These calculated values have been blurred a little, so none is exact

Formula, Space group, Case, Functional, Remark, Result
InGaZnO4, P2/m, "substitutional N on the O sublattice paired with N replacing an O atom, an ordered alloy", approximate HSE06, N_O–N_O(+3) may not be converged; the host may rearrange around N_O(+3); N_O(+3) may not be converged, binding energy of the complex formed via N_O(0) + N_O(+3) → N_O–N_O(+3) 3.44 eV
α-quartz SiO2, -, nearest-neighbour pair of a single Sn atom replacing Si and S occupying one O site, approximate HSE06, -, E_B (neutral) 0.87 eV